Machine-learning estimates for known or invented materials.

With ML-r2SCAN meta-GGA, we obtain for rhombohedral Hf$_9$Pt$_6$C$_2$N (R$\bar{3}$m, rhombohedral) a small-sphere absorption in water over the 700–1350 nm range of 5.96 μm²/μm³.